Machine-learning estimates, not calculations

| compound | theory | work per unit area to separate the interface into two free surfaces [J/m²] |
|---|---|---|
| trigonal BaMg2Sb2(0001) on top of cubic GaAs(100) | surrogate r2SCAN+rVV10 | 0.89 |